(100) Rh4Ge3Te5 surface (space group Pca21, no. 29)
functional: an ML model of the study of adsorption in HSE06+D4 (starting from r²SCAN's structures)
adsorption energy of hydrogen from HSE06 with the D4 dispersion correction: -0.42 eV